Properties predicted by machine learning (not first-principles results)

[ML-r²SCAN] CoAs (Pbca): E_f = -0.16 eV atom⁻¹
[ML-r²SCAN] NiRuIr4 (Pmmm): modulus of rigidity = 193 GPa
[ML-r2SCAN+rVV10 with HSE06 band edges] MoSi2N4 monolayer in contact with TaC (100) (remark: this method failed a lab check): n-type Schottky barrier = 0.01 eV
[ML-HSE06] Ca2HfZrO6 (P2_1/c): high-frequency dielectric constant = 3.94
[ML-r²SCAN] K2ZnPd2Se6 (C2/m): estimated band-gap energy = 0.65 eV
[ML-r²SCAN] B (Im-3m), dilute C solute: solution enthalpy referenced to the pure solute element = 0.94 eV
[ML-r²SCAN] Fe3In (Fm-3m), (110) surface: electron work function = 4.47 eV
[ML-r²SCAN] Sn–Al–Ga–O glass (17.2 at.% Sn, 9.9 at.% Al, 9.5 at.% Ga and 63.4 at.% O) (remark: a learned potential made the glass): ε(0) = 12.5
[ML-r2SCAN+rVV10 with HSE06 band edges] hexagonal Pm (0001)/monoclinic In2Ge2O7 (010) (remark: this method failed a lab check; 4f levels left out): n-type Schottky barrier = -0.21 eV
[ML-r2SCAN+rVV10] Y8SiSe4S3 (R-3m): incompressibility = 86 GPa
[ML-r²SCAN] LaB2N2 (P4/mbm), (101) surface: electron work function = 2.34 eV
[ML-r2SCAN+rVV10 with HSE06 band edges] orthorhombic Ca2SiO4 (010)/monoclinic AlGa3N4 (010) [wurtzite (11-20)] heterostructure: valence band lineup (Ca2SiO4 measured from AlGa3N4) = -1.13 eV
[ML-HSE06 + SOC] Al0.0625Ga0.9375P0.5Sb0.5–Al0.625Ga0.375As0.8125P0.1875 heterointerface (substrate: GaAs(001)) (remark: this method failed a lab check): conduction band lineup (Al0.625Ga0.375As0.8125P0.1875 measured from Al0.0625Ga0.9375P0.5Sb0.5) = -0.16 eV
[ML-r2SCAN+rVV10 with HSE06 band edges] Zn (0001) bonded to scheelite-structured BaWO4 (001): n-type Schottky barrier = 2.00 eV
[ML-r²SCAN] Na2TiC3O9 (P-3c1): static dielectric constant = 9.8
[ML-r²SCAN] Si–Al–Y–Ta–O glass (12.5 at.% Si, 12.1 at.% Al, 6.4 at.% Y, 4.6 at.% Ta and 64.3 at.% O) (remark: a learned potential made the glass): per-atom formation energy = -3.15 eV atom⁻¹
[ML-r2SCAN with HSE06 band edges] SrGe deposited on ZnO (000-1) (remark: this method failed a lab check): n-type Schottky barrier = -0.01 eV
[ML-RPBE] Ti2Cr (I4/mmm), (001) surface: CO adsorption energy (RPBE) = -3.27 eV
[ML-r2SCAN+rVV10] V (110) bonded to La-terminated X1 oxyorthosilicate-structured La2SiO5 (010) (remark: this method failed a lab check): work of separation W_sep = 1.69 J/m²
[ML-r²SCAN] Cs3In2Si11As7 (Pmm2): E_f = -0.24 eV atom⁻¹
[ML-r2SCAN+rVV10 with HSE06 band edges] Os (0001) bonded to ilmenite-structured MgTiO3 (0001): n-type Schottky barrier = 2.14 eV
[ML-r2SCAN+U] AlVO(BO3) (Pnma): m_e* = 0.83 m_e
[ML-r²SCAN] Cr solute in Rh at 850 K: intergranular segregation free energy = -0.11 eV
[ML-r²SCAN] Rh (Fm-3m), Ru in dilute solid solution: solution enthalpy referenced to the pure solute element = 0.11 eV